Task: estimate the ML-r²SCAN result for NaCu4Au (No. 216).
Answer: estimated fundamental gap including spin–orbit effects 0.00 eV

Task: estimate the ML-r²SCAN result for Ga7WSi8O28 (P1).
Answer: largest squared electromechanical coupling coefficient for thickness vibration 0.30 %

Q: What does ML-r²SCAN give for LaAlGa3 (No. 107)?
A: The interband imaginary permittivity ε″ at 2 eV is 27.5.

Q: What does ML-r²SCAN give for Ca3Cu2As3 (No. 63)?
A: The daylight transmission at 10 nm thickness is 38.4 %.

Q: What does ML-r²SCAN give for Y3Mg3Rh2Zr (P-62m)?
A: The bandwidth of hyperbolic dispersion is 0.000 eV.

Task: estimate the ML-r2SCAN shifted to the HSE06 gap result for K2LiAgF6 (I4/mmm).
Answer: n(E ⊥ c) at 589 nm 1.77

Task: estimate the ML-r²SCAN result for In3VO4 (No. 173).
Answer: dE_g/dP -201 meV/GPa

Task: estimate the ML-r2SCAN shifted to the HSE06 gap with spin–orbit coupling result for SnGa2Se2S2 (No. 66).
Answer: n∞ 2.90